Machine-learning estimates, not calculations

Within ML-estimated HSE06, the Na–Sb complex (Na_i–Sb_Si) in c-elemental silicon is found to have a binding energy (positive if they attract) (Sb_Si(+1) + Na_i(+1) + 2 e⁻ → Sb_Si–Na_i(0)) of -0.05 eV. Within surrogate HSE06, the Ni–Mn complex (Ni_i–Mn_i) in monoclinic hafnium(IV) oxide (remark: shallow levels aren't counted) is found to have a transition level below conduction band (-1/-2) of 0.19 eV. Within ML-HSE06, the Na–Lu complex (Na_i–Lu_Mo) in 2H-moly disulfide is found to have a binding energy (positive if they attract) (between neutral defects) of 1.82 eV. Within surrogate HSE06, the F–Be complex (F_i–Be_i) in anatase titanium(IV) oxide [I4_1/amd, No. 141] is found to have a binding energy (positive if they attract) (between neutral defects) of 2.89 eV.